ML-r²SCAN predicts that RbCON4H (space group P-1) (remark: without LO-TO splitting) has a highest Γ-point phonon frequency of 3049 cm-1.
ML-r²SCAN gives Ba2 Cu3 Ga4 Pt10 (space group P6$_{3}$/mmc) (remark: without LO-TO splitting) a highest Γ-point phonon frequency of 252 cm-1.
ML-r2SCAN+rVV10 predicts that BiI3 (space group R-3) (remark: without LO-TO splitting) has a highest Γ-point phonon frequency of 143 cm-1.
ML-r²SCAN gives Ce1 La1 O5 Ti1 (space group P2$_{1}$/m) (remark: without LO-TO splitting) a highest Γ-point phonon frequency of 757 cm-1.
ML-r²SCAN gives zinc metastannate (space group R-3) (remark: without LO-TO splitting) a highest Γ-point phonon frequency of 636 cm-1.
ML-r2SCAN+rVV10 predicts that SrPb5S6 (space group C2/m) (remark: without LO-TO splitting) has a highest Γ-point phonon frequency of 228 cm-1.
ML-r²SCAN gives CaAgAs (space group P-62m) (remark: without LO-TO splitting) a highest Γ-point phonon frequency of 220 cm-1.
ML-r²SCAN predicts that F2 K5 O4 Sb1 (space group Amm2) (remark: without LO-TO splitting) has a highest Γ-point phonon frequency of 679 cm-1.
ML-r²SCAN predicts that Cu1 F6 Li1 (space group R-3) (remark: without LO-TO splitting) has a highest Γ-point phonon frequency of 623 cm-1.
ML-r²SCAN gives Zr3Sc3H8C10N8 (space group Pc) (remark: without LO-TO splitting) a highest Γ-point phonon frequency of 2991 cm-1.
ML-r2SCAN+U predicts that F6 In1 W1 (space group R-3) (remark: without LO-TO splitting) has a highest Γ-point phonon frequency of 631 cm-1.
ML-r²SCAN gives B2 La4 Mn1 Si1 (space group I4/mcm) (remark: without LO-TO splitting) a highest Γ-point phonon frequency of 581 cm-1.
ML-r²SCAN predicts that Al2 F2 O7 P2 (space group P1) (remark: without LO-TO splitting) has a highest Γ-point phonon frequency of 1184 cm-1.
ML-r²SCAN predicts that Cr2 Se4 Zr1 (space group C2/m) (remark: without LO-TO splitting) has a highest Γ-point phonon frequency of 261 cm-1.
ML-r2SCAN+rVV10 predicts that CsZnAgS2 (space group Pcca) (remark: without LO-TO splitting) has a highest Γ-point phonon frequency of 348 cm-1.
ML-r2SCAN+rVV10 gives HgIn4As4S (space group R3m) (remark: without LO-TO splitting) a highest Γ-point phonon frequency of 286 cm-1.